Surrogate-model predictions

monoclinic hafnium oxide, Fe_{Hf}-As_{O} pair by ML-hybrid DFT (HSE06) => binding energy (positive if they attract) (As_O(+4) + Fe_Hf(-1) → As_O–Fe_Hf(+3)) 3.09 eV
rhombohedral perovskite lanthanum aluminate, v_{La}-In_{Al} pair by estimated hybrid DFT (HSE06) => binding energy (positive if they attract) (In_Al(0) + v_La(+1) → In_Al–v_La(+1)) 0.61 eV
aluminum arsenide, F_{i}-Hf_{Al} pair by surrogate hybrid DFT (HSE06) => binding energy (positive if they attract) (between neutral defects) 2.46 eV
rutile tin dioxide [P42/mnm], C_{i}-v_{O} pair by estimated hybrid DFT (HSE06) => binding energy (positive if they attract) (between neutral defects) 1.67 eV
silicon, Cu_{i}-P_{Si} pair by estimated hybrid DFT (HSE06) => binding energy (positive if they attract) (P_Si(+1) + Cu_i(0) → P_Si–Cu_i(+1)) 0.05 eV
gallium arsenide, O_{As}-F_{As} pair by ML-estimated hybrid DFT (HSE06) => binding energy (positive if they attract) (between neutral defects) 0.98 eV
magnesium oxide, Cl_{i}-In_{Mg} pair by ML-estimated hybrid DFT (HSE06) => binding energy (positive if they attract) (In_Mg(+1) + Cl_i(-1) → In_Mg–Cl_i(0)) 0.65 eV
c-indium oxide, Re_{In}-Ga_{In} pair by ML-predicted hybrid DFT (HSE06) => binding energy (positive if they attract) (Ga_In(0) + Re_In(+4) → Ga_In–Re_In(+4)) 0.22 eV
3C-SiC [F-43m], Cl on C's site next to interstitial vanadium (V, which isn't a vacancy) by estimated hybrid DFT (HSE06) => binding energy (positive if they attract) (between neutral defects) 1.4 eV
diamond (carbon), Cl_{i}-S_{C} pair by surrogate hybrid DFT (HSE06) => binding energy (positive if they attract) (between neutral defects) 2.31 eV
ZrSiO4 [I41/amd], Re on Zr's site next to interstitial Li by ML-estimated hybrid DFT (HSE06) => binding energy (positive if they attract) (Re_Zr(+2) + Li_i(+1) → Re_Zr–Li_i(+3)) -0.56 eV
α-quartz silica [P3221], O_{i}-Li_{i} pair by ML-hybrid DFT (HSE06) => binding energy (positive if they attract) (Fermi level at the valence band's top) -0.88 eV
InGaZnO4 [P2/m], Mg on Zn's site next to Na on Zn's site, an ordered alloy by ML-estimated hybrid DFT (HSE06) => binding energy (positive if they attract) (Mg_Zn(0) + Na_Zn(+1) → Mg_Zn–Na_Zn(+1)) 0.06 eV
hexagonal La2O3 [P-3m1], Al on La's site next to Sc on La's site by estimated hybrid DFT (HSE06) => binding energy (positive if they attract) (Al_La(0) + Sc_La(0) → Al_La–Sc_La(0)) 0.2 eV
cubic boron arsenide, Cl_{As}-As_{B} pair by ML-estimated hybrid DFT (HSE06) => binding energy (positive if they attract) (Fermi level at the valence band's top) -0.58 eV
gallium phosphide, Ca_{Ga}-B_{Ga} pair by ML-estimated hybrid DFT (HSE06) => binding energy (positive if they attract) (B_Ga(0) + Ca_Ga(-1) → B_Ga–Ca_Ga(-1)) 0.26 eV